Formula, Space group, Method, Work function [eV]
CaPd2GaGe(102) surface, P4/nmm, ML-DFT-r2SCAN, 3.88
UNi2B2C(103) surface, I4/mmm, ML-DFT-r2SCAN, 3.80
Pd5Mg2(11-1) surface, C2/c, ML-DFT-r2SCAN, 4.34
CdSiBi2(110) surface, I-42d, ML-r2SCAN+rVV10, 4.25